Pd(110)/single-layer phosphorene contact by ML-r2SCAN+rVV10 with HSE06 band edges (remark: this method failed a lab check) => electron barrier 0.59 eV
AlVO4 (#82), N substituting for O by ML-hybrid DFT (HSE06) (remark: further charges may be stable) => transition level above valence band (0/-1) 3.00 eV
Y7Hf8ZrO25 (#62) by ML-r2SCAN+U (remark: without LO-TO splitting) => highest zone-center phonon frequency 716 cm⁻¹
β-Ga0.75Al1.25O3/β-Ga1.75In0.25O3 heterostructure, strained to β-Al1.25In0.25Ga0.5O3 (001) by an ML model of a dielectric-dependent hybrid + SOC (remark: this method failed a lab check) => electron barrier from the first layer into the second -1.35 eV
Ac2HgTe2S2 (#173) by ML-GW (G0W0@r2SCAN) => predicted band gap 2.19 eV
BaSrCo5O10 (#123), neutral vacancy on the Ba sublattice, Ba-rich conditions by ML-r2SCAN+U => formation energy 9.06 eV
bilayer Bi3Cl8 by ML-r2SCAN+rVV10 (remark: this method failed a lab check) => work of separation 0.247 J/m²
Mg3PtPd2 (#123), (110) surface by ML-DFT (r2SCAN) => surface energy 1.31 J/m²
Co5Mg5Mo2 (C2/m), (10-1) surface by ML-DFT (r2SCAN) => work function 3.58 eV
Ba2Ca6MgSi4O17 (Pc) by ML-HSE06 with spin-orbit coupling where it matters, over all directions => mean electron effective mass 0.50 electron masses
Gd3YFe4O12 (#6) by ML-r2SCAN+U => shear modulus 87 GPa
CaSrAl2Si2N6 (#7), (010) surface by ML-DFT (r2SCAN) => ionization potential 4.18 eV
monolayer PtTe2 on Cd(10-10) by ML-r2SCAN+rVV10 with HSE06 band edges (remark: this method failed a lab check) => electron barrier 0.66 eV
CrFe5TcSb2Ru5 (#187) by ML-DFT (r2SCAN) => shear modulus 83 GPa
CuZn(110)/single-layer Bi2Se3 contact by ML-r2SCAN+rVV10 with HSE06 band edges (remark: this method failed a lab check) => electron barrier -0.81 eV
crystalline Tc on amorphous ZrO2 by ML-DFT (r2SCAN) (remark: a learned potential made the glass) => unrelaxed work of separation 2.41 J/m²
RbLuS2 (#162), Cl substituting for S, at the allowed chemical potentials that minimize its formation energy by ML-r2SCAN+rVV10 with HSE06 band edges (remark: further charges may be stable) => formation energy with Fermi level in mid gap -0.32 eV
In0.5Al0.1875Ga0.3125As/AlSb heterostructure, strained to GaAs (001) by ML-HSE06 + SOC (remark: this method failed a lab check) => hole barrier from the first layer into the second -0.67 eV
Sr2In2O5 (#12), F substituting for O by ML-hybrid DFT (HSE06) (remark: further charges may be stable) => transition level above valence band (+1/0) 3.03 eV
Y3SnPd4 (P1) by ML-DFT (r2SCAN) => shear modulus 28.8 GPa
spinel MgSc2Te4, Sc-on-Mg antisite by ML-hybrid DFT (HSE06) (remark: further charges may be stable) => transition level above valence band (+1/0) 1.24 eV
Si0.625Ge0.3125Sn0.0625/Ge heterostructure, strained to Si0.59Sn0.41 (001) by ML-HSE06 + SOC (remark: this method failed a lab check) => hole barrier from the first layer into the second -0.30 eV
In0.4375Al0.1875Ga0.375P/In0.0625Ga0.9375P0.6875Sb0.3125 heterostructure, strained to GaAs (001) by ML-HSE06 + SOC (remark: this method failed a lab check) => hole barrier from the first layer into the second -0.76 eV
GeV4S8 (F-43m) by ML-r2SCAN+U and PBEsol+U => static dielectric constant 14.2
C12H14CoF2N2O8 (#12), (20-1) surface, from the bulk band edges by ML-hybrid DFT (HSE06) => ionization potential 6.43 eV
(H3O)PF6 (P-1) by ML-r2SCAN+rVV10 => hole mass 19.3 m_e
ZrNb2W (#123), (113) surface by ML-DFT (r2SCAN) => work function 3.70 eV
HfW (#221) by ML-DFT (r2SCAN) => shear modulus 45.7 GPa
BaBi6O4(PO4)4 (#2), Ba-on-Bi antisite by ML-DD-RSH-CAM (remark: further charges may be stable) => transition level above valence band (0/-1) 1.40 eV
hexagonal Cr2AlC(0001)/tetragonal Si3Ge(110) [diamond structure (100)] by ML-r2SCAN+rVV10 with HSE06 band edges (remark: this method failed a lab check) => electron barrier 0.38 eV
Sr4Zr3CoO12 (Im-3m) by ML-hybrid DFT (HSE06) => predicted band gap 2.61 eV
amorphous 31.6Lu2O3–40.8ZrO2–27.6HfO2 (mol%) by ML-r2SCAN with HSE06's shift (remark: a learned potential made the glass; this method failed a lab check) => predicted Tauc gap 5.29 eV